1. MgBaSi(10-13) (P6_3/mmc): ML-r2SCAN+rVV10 surface energy 0.8 J/m2
2. face-centered cubic Pd(111) on top of rhombohedral Bi2Te2Se(0001): ML-r2SCAN+rVV10 with HSE06 band edges (remark: this method failed a lab check) electron barrier -0.5 eV
3. Rh2Sn4V9Ti6 (Imm2): ML-r2SCAN plasma frequency 1.4 eV
4. glassy Ga0.15As0.12Se0.73: an ML model of a learned potential density 4.4 g/cm³
5. MgHgTe2 (R3m), Mg migration by the interstitial mechanism, charge: 2, path: the easiest: ML-r2SCAN+rVV10 on a learned potential's paths migration barrier 0.6 eV
6. SnSr4N4(-113) (P-1): ML-r2SCAN+U ionization energy 2.7 eV
7. interface of GaAs0.0625Sb0.9375 with In0.5625Ga0.4375As on InAs(001): ML-HSE06 + SOC (remark: this method failed a lab check) hole barrier from the first layer into the second 0.4 eV
8. SnGa2CuTe2 (Cmc2_1): ML-r2SCAN+rVV10 energy of formation -0.2 eV/atom
9. NaPSe3 (C2/m): an ML model of an optimally tuned hybrid with spin-orbit coupling predicted band gap 2.7 eV
10. Ba7Ta14GeMoO47 (C2/m): ML-r2SCAN (remark: without LO-TO splitting) top optical phonon 949 cm-1
11. GdBaB3C3F (Cmce): ML-HSE06 predicted band gap 0.0 eV
12. NbMnSbAs3 (C2/m): ML-r2SCAN+rVV10 shear modulus 49 GPa
13. ZnMgS2 (P-4m2), vacancy on the Zn sublattice, in the growth that favours it most: ML-r2SCAN with HSE06 band edges (remark: further charges may be stable) formation energy with Fermi level in mid gap 1.8 eV
14. Zn(0001) on BaO(110) (rock salt structure): ML-r2SCAN+rVV10 with HSE06 band edges electron barrier 0.6 eV
15. Mo2Mn4Zn3C3 (Pmma): ML-r2SCAN bulk modulus 147 GPa
16. rhombohedral KYS2(10-14)/monoclinic XeF4(10-2) heterojunction: ML-r2SCAN+rVV10 with HSE06 band edges valence offset (film less substrate) 1.9 eV